| Compound | Symmetry | Theory | Phonon contribution to the Helmholtz free energy (T = 100 K) [meV atom⁻¹] |
|---|---|---|---|
| orthorhombic SrNi3F8 | C222, No. 21 | ML-r²SCAN+U | 47.4 |
| triclinic Hf2Ge9PbO24 | P1, No. 1 | ML-r²SCAN | 73.4 |
| monoclinic Ca2Ag3TaO6 | C2/m, No. 12 | ML-r²SCAN | 51.0 |
| rhombohedral Cu3Si2S2 | R-3m, No. 166 | ML-r²SCAN | 36.6 |
| trigonal LaYC | P3m1, No. 156 | ML-r²SCAN | 30.9 |
| rhombohedral Ag2HgSe2 | R-3m, No. 166 | ML-r²SCAN | 3.2 |
| triclinic K6AlInP4 | P-1, No. 2 | ML-r²SCAN+rVV10 | 23.4 |
| monoclinic MgZr4O9 | P2_1, No. 4 | ML-r²SCAN | 67.7 |
| triclinic V2Ga5FeO12 | P-1, No. 2 | ML-r²SCAN+U | 70.2 |
| NbCoSi2GeOs | Fm-3m | ML-r²SCAN | 39.3 |
| Cu4PtSi2S7 | P1 | ML-r²SCAN | 41.1 |
| CsCOF3 | P21/c | ML-r²SCAN+rVV10 | 69.9 |